Formula & Symmetry & System & Functional & Remark & Result \\
\hline
non-crystalline Ta–Bi–Nb–Al–O (14.8 at.% Ta, 9.3 at.% Bi, 4.8 at.% Nb, 3.2 at.% Al and 67.8 at.% O) & - & - & ML-r2SCAN+rVV10 & a learned potential made the glass & mass per unit volume 7.16 g/cm^3 \\
Si3As2S3 & I41/a & - & ML-HSE06, on the structure from r2SCAN+rVV10 & - & ion-clamped dielectric constant from the HSE06 hybrid functional 5.47 \\
Mo$_{5}$N$_{6}$ & No. 193 & (11$\bar{2}$2) surface & ML-r2SCAN+rVV10 & - & vacuum work function 4.29 eV \\
TiMnNbP$_{5}$ & No. 62 & (100) surface & ML-r2SCAN & - & surface formation energy 1.26 J m⁻² \\
non-crystalline Si–Y–Al–O (16.2 at.% Si, 12.1 at.% Y, 8.5 at.% Al and 63.2 at.% O) & - & - & ML-HSE06 & a learned potential made the glass & estimated E$_{gap}$ (incl. tail states) 5.70 eV \\
CaHgMo$_{2}$O$_{8}$ & No. 2 & - & ML-r2SCAN+rVV10 & without LO-TO splitting & maximum zone-center phonon frequency (no LO-TO splitting) 933 cm⁻¹ \\
a-FeWP (atomic ratio Fe:W:P = 64:14:22) & - & - & ML-r2SCAN & a learned potential made the glass; the modulus is about 15% above a fully relaxed glass's & elastic modulus 158 GPa \\
Li$_{2}$Mo$_{4}$Br$_{5}$Cl$_{5}$O$_{8}$ & No. 2 & temperature: 300 & ML-r2SCAN+rVV10 & - & isotopically pure average lattice thermal conductivity at 300 K (r2SCAN, BTE) 1.01 W/(m K) \\
Bi2Mg9Te6 & P-4m2 & (103) surface & ML-r2SCAN+rVV10 & - & ionization energy 4.96 eV \\
non-crystalline WTe (atomic ratio W:Te = 11:89) & - & - & ML-r2SCAN+rVV10 & a learned potential made the glass & elastic modulus 20.6 GPa \\
In$_{0.4375}$Al$_{0.5625}$As$_{0.75}$P$_{0.25}$/AlP$_{0.0625}$As$_{0.9375}$ on a (001) Si$_{0.25}$Ge$_{0.75}$ substrate & - & - & ML-HSE06 + SOC & this method failed a lab check & valence-band edge of In$_{0.4375}$Al$_{0.5625}$As$_{0.75}$P$_{0.25}$ above that of AlAs$_{0.9375}$P$_{0.0625}$ 0.31 eV \\
Ge3P4 & Fd-3m & Ge on P's site & ML-r2SCAN with HSE06 band edges & further charges may be stable & (+1/0) CTL above the VBM 0.24 eV \\
CsLaP$_{2}$S$_{6}$ & No. 14 & - & ML-r2SCAN and r2SCAN+rVV10 & - & low-frequency dielectric constant 8.7 \\
Hg$_{2}$Cd$_{2}$TeS$_{3}$ & No. 5 & mercury-on-tellurium antisite (Hg$_{Te}$), in the growth environment that most promotes this defect & ML-r2SCAN with HSE06 band edges & further charges may be stable & formation energy with the Fermi level at midgap 0.83 eV \\
MgNb$_{2}$Pt$_{9}$ & No. 10 & - & ML-r2SCAN & - & formation enthalpy -0.68 eV/atom \\
Sr-terminated orthorhombic perovskite-type SrHfO$_{3}$(101) with a Pb(001) overlayer & - & - & ML-r2SCAN+rVV10 & this method failed a lab check & interface separation energy 0.53 J m⁻² \\
C8H12Br2P4Se2 & P-1 & - & ML-r2SCAN+rVV10 & - & effective mass of electrons 1.92 mₑ \\
amorphous Al62Mg38 oxide & - & - & ML-r2SCAN & a learned potential made the glass & static relative permittivity 8.8 \\
Cmcm HfSi2(021) on P21/m TiS3(001) & - & - & ML-r2SCAN+rVV10 with HSE06 band edges & this method failed a lab check & n-SBH 0.20 eV \\
Rh$_{2}$P deposited on InP(001) & - & - & ML-r2SCAN & - & interface energy E$_{int}$ 0.84 J m⁻² \\
2L-BiPSe$_{4}$ & - & - & ML-r2SCAN+rVV10 & this method failed a lab check & separation energy per unit area 0.250 J m⁻² \\
Ti$_{14}$Cu$_{4}$Te$_{15}$P$_{7}$ & No. 166 & - & ML-r2SCAN & - & plasma energy 1.74 eV \\
C$_{16}$H$_{14}$BN$_{6}$Tl & No. 4 & - & ML-r2SCAN+rVV10 & - & formation enthalpy 0.01 eV/atom \\
amorphous As30Ge6Te64 & - & - & ML-HSE06 & a learned potential made the glass & estimated energy gap excluding band tails 1.32 eV \\